compound & symmetry & system & functional & remark & transition level ε(+/0) measured from the VBM [eV] \\
\hline
Si2SnN4 & Pnma & N on Si's site & ML-HSE06 & further charges may be stable & 1.6 \\
ZnO & P6_3mc, hexagonal & F-for-O substitution & ML-HSE06 & further charges may be stable & 2.5 \\
YPO4 & I4_1/amd, tetragonal & Mg-for-Y substitution & ML-HSE06 & further charges may be stable & 0.2 \\
InAlN2 & I-42d, tetragonal & interstitial H atom & ML-DD-RSH-CAM & further charges may be stable & 2.9 \\
BaNbSbO6 & P-31c & Ca on O's site & ML-r²SCAN with HSE06 band edges & further charges may be stable & 3.4 \\
Hf7ZrO16 & P1 & Nb on Hf's site & ML-HSE06 & further charges may be stable & 3.7 \\
Sc2Si2O7 & C2/m & P on Si's site & ML-r²SCAN with HSE06 band edges & further charges may be stable & 5.5 \\
Li8ZrO6 & R-3, rhombohedral & native O interstitial & ML-HSE06 & further charges may be stable & 0.7 \\
KCuS & Pnma, orthorhombic & Ba-for-K substitution & ML-r²SCAN+rVV10 with HSE06 band edges & further charges may be stable & 2.6 \\
Cu2WS4 & I-42m, tetragonal & missing S atom & ML-HSE06 & further charges may be stable & 0.4 \\
CaZrV2O8 & I-4m2, tetragonal & interstitial H atom & ML-HSE06 & further charges may be stable & 3.0 \\
HgCd3Te4 & P-4m2, tetragonal & interstitial H atom & ML-HSE06 & further charges may be stable & 1.1 \\